ML-r2SCAN+rVV10 gives a hexagonal TaB₂(101̄1)/cubic YP(100) stack a contact potential of 0.45 eV.

ML-r2SCAN+rVV10 predicts that amorphous Si83Al10Sr7 oxide (remark: a learned potential made the glass) has a mean coordination of the cations of 4.17.